Machine-learning estimates, not calculations

3C-SiC, V_C-mediated Mo_C diffusion, charge state +2 | ML-r2SCAN | migration barrier 5.67 eV
rutile TiO₂, substitutional C on the O site adjacent to substitutional Ga on the Ti site | ML-HSE06 | binding energy (neutral defects, > 0 is attractive) 2.75 eV
hexagonal GaN, Be interstitial defect adjacent to a Li interstitial defect | surrogate HSE06 | binding energy (neutral defects, > 0 is attractive) -0.13 eV
α-SnO, substitutional Cl on the O site adjacent to substitutional Te on the O site | ML-estimated HSE06 | binding energy ((Cl_O–Te_O)⁺¹ from Cl_O⁺¹ + Te_O⁰, > 0 is attractive) 0.15 eV
cubic Sc2O3 [Ia-3], La on Sc's site next to interstitial Co | ML-estimated HSE06 (remark: shallow levels aren't counted) | (0/-1) acceptor level below the conduction band 0.51 eV
bixbyite In₂O₃, interstitial Mn diffusion, charge state +1 | estimated HSE06 | migration barrier 0.8 eV
InGaZnO4 [P2/m], F on O's site next to Sr on Ga's site, an ordered alloy | ML-HSE06 | binding energy ((F_O–Sr_Ga)⁰ from F_O⁺¹ + Sr_Ga⁻¹, > 0 is attractive) 0.85 eV
alpha-Al₂O₃, substitutional Hf on the Al site adjacent to a C interstitial defect | ML-predicted HSE06 | binding energy ((Hf_Al–Cᵢ)⁺¹ from Hf_Al⁺¹ + Cᵢ⁰, > 0 is attractive) 0.91 eV